Estimated by a model fitted to DFT

ML-predicted hybrid DFT (HSE06) gives the Ni(i)–Li(Al) complex in w-AlN (remark: shallow levels aren't counted) an E_CBM - E(-/2-) of 1.56 eV.
surrogate hybrid DFT (HSE06) gives the Sn(Si)–Pd(Si) complex in Si-I (remark: shallow levels aren't counted) an E_CBM - E(2+/+) of 1.09 eV.
surrogate hybrid DFT (HSE06) predicts that a pair made of vanadium replacing silicon and platinum replacing carbon in 4H-SiC (remark: shallow levels aren't counted) has an E_CBM - E(2+/+) of 2.64 eV.
surrogate hybrid DFT (HSE06) predicts that the H(i)–P(C) complex in diamond (C) (remark: shallow levels aren't counted) has an E_CBM - E(2+/+) of 4.77 eV.
ML-predicted hybrid DFT (HSE06) predicts that the Li(Al)–C(O) complex in alpha-Al2O3 (space group R-3c) (remark: shallow levels aren't counted) has a donor ionization energy (+/0) of 4.84 eV.
ML-estimated hybrid DFT (HSE06) predicts that Nb on Hf's site next to interstitial Cu in monoclinic HfO2 (space group P21/c) (remark: shallow levels aren't counted) has a donor ionization energy (+/0) of 1.6 eV.
estimated hybrid DFT (HSE06) gives Cd on Y's site next to Hf on Y's site in cubic Y2O3 (space group Ia-3) (remark: shallow levels aren't counted) an E_CBM - E(0/2-) of 0.41 eV.
ML-predicted hybrid DFT (HSE06) predicts that Fe on Mg's site next to Ga on Mg's site in MgO (space group Fm-3m) (remark: shallow levels aren't counted) has an E_CBM - E(-/2-) of 0.13 eV.
ML-estimated hybrid DFT (HSE06) predicts that the H(i)–Hf(Mo) complex in molybdenite (MoS2) (space group P63/mmc) (remark: shallow levels aren't counted) has an E_CBM - E(0/-) of 1.29 eV.
ML-estimated hybrid DFT (HSE06) predicts that the W(In)–B(Ga) complex in indium gallium zinc oxide InGaZnO4 (space group P2/m) (chemically ordered alloy) (remark: shallow levels aren't counted) has an E_CBM - E(2+/+) of 0.28 eV.
surrogate hybrid DFT (HSE06) gives the Li(Ga)–Cl(N) complex in wurtzite GaN (remark: shallow levels aren't counted) a donor ionization energy (+/0) of 2.84 eV.
estimated hybrid DFT (HSE06) gives the Zn(Hf)–F(O) complex in hafnon (HfSiO4) (remark: shallow levels aren't counted) an E_CBM - E(-/3-) of 0.94 eV.
surrogate hybrid DFT (HSE06) gives the Fe(i)–Ta(Ti) complex in anatase (TiO2) (remark: shallow levels aren't counted) an E_CBM - E(3+/2+) of 1.38 eV.
surrogate hybrid DFT (HSE06) gives the Va(N)–Nb(B) complex in c-BN (remark: shallow levels aren't counted) a donor ionization energy (+/0) of 2.66 eV.
ML-estimated hybrid DFT (HSE06) predicts that the Li(Ga)–As(Ga) complex in beta-Ga2O3 (remark: shallow levels aren't counted) has an E_CBM - E(0/2-) of 0.42 eV.
estimated hybrid DFT (HSE06) predicts that the Ti(Zr)–In(Zr) complex in m-ZrO2 (remark: shallow levels aren't counted) has a donor ionization energy (+/0) of 4.72 eV.
estimated hybrid DFT (HSE06) gives the N(i)–Li(Be) complex in alpha-BeO (remark: shallow levels aren't counted) an E_CBM - E(2-/4-) of 1.76 eV.